Approximate values from a learned model for known or invented materials (not calculations).

ML-r2SCAN+rVV10 with HSE06 band edges predicts that PtSn(10-10) deposited on AlN(11-20) (remark: this method failed a lab check) has an n-type Schottky barrier of 2.91 eV.
ML-DFT (r2SCAN) gives a-Ni0.55Ta0.15B0.3 (remark: a learned potential made the glass; the modulus is about 15% above a fully relaxed glass's) a modulus of elasticity in tension of 182 GPa.
ML-r2SCAN+rVV10 with HSE06 band edges predicts that the CdCl2(0001)/ZnO(10-10) interface has a barrier height for holes going from the film to the substrate of -2.19 eV.
ML-r2SCAN and r2SCAN+rVV10 gives As2Ba6CaLa6Se19 (P4/n, no. 85) a high-frequency dielectric constant ε∞ of 7.14.
ML-DFT (r2SCAN) gives Bi2ZnS4 (C2/m) a G of 15.5 GPa.
ML-DFT (r2SCAN) gives the (001) surface of MgAl3 (I4/mmm) a vacuum work function of 3.98 eV.
ML-DD-RSH-CAM with spin-orbit coupling gives MoNa3P3 (Cc, no. 9) a predicted band-gap energy of 1.15 eV.
ML-r2SCAN+rVV10 gives AsF3O (P1, no. 1) an electron effective mass of 0.78 m_e.
ML-DFT (r2SCAN) gives the (112) surface of Pm2Si4Y (Immm, no. 71) a vacuum work function of 3.64 eV.
ML-HSE06+SOC gives the AlxGa1−xP (x = 0.125)/Al0.75Ga0.25As0.75Sb0.25 interface on Al0.375Ga0.625P(001) (remark: this method failed a lab check) a barrier height for electrons going from the first layer to the second layer of -0.44 eV.
ML-DFT (r2SCAN) gives amorphous B51Ta49 (remark: a learned potential made the glass; the modulus is about 15% above a fully relaxed glass's) a modulus of elasticity in tension of 296 GPa.
ML-r2SCAN+rVV10 with HSE06 band edges predicts that Mo(110) bonded to HfSiO4(101) (zircon type) has an n-type Schottky barrier of 2.97 eV.
ML-r2SCAN+rVV10 predicts that Bi4Si3O12(110) with a ZnTe(110) overlayer (remark: this method failed a lab check) has an ideal work of separation of 0.43 J/m².
ML-DFT (r2SCAN) gives Au4Fe5Rh2 (C2/m, no. 12) a predicted band-gap energy of 0.00 eV.
ML-DFT (r2SCAN) predicts that Cr5GaO9 (Cmc21, no. 36) has a clamped-ion permittivity ε∞ computed with the r2SCAN functional of 5.22.
ML-HSE06+SOC gives the InxGa1−xP (x = 0.8125)/Al0.375Ga0.625As0.0625Sb0.9375 interface on InP(001) (remark: this method failed a lab check) a barrier height for electrons going from the first layer to the second layer of 0.59 eV.